Estimated by a model fitted to DFT

## HfZrO4 [Pc], Zn on Zr's site next to a vacancy of Zr, an ordered alloy
ML-HSE06 results
binding energy for Zn_Zr(-2) + v_Zr(0) → Zn_Zr–v_Zr(-2): 0.8 eV

## ZB GaAs, B_Ga substitution paired with a Hf_Ga substitution
surrogate HSE06 results
binding energy of the neutral pair: 0.03 eV

## wurtzite GaN [P63mc], Se on N's site next to interstitial Fe
ML-HSE06 results
binding energy of the complex formed via Se_N(+1) + Fe_i(+1) → Se_N–Fe_i(+2): -0.55 eV

## In0.5Ga0.5As, with In and Ga in alternate (001) planes (the real alloy is mostly random), N interstitial beside K replacing an In atom
estimated HSE06 results
complex binding energy for total charge 0: 0.93 eV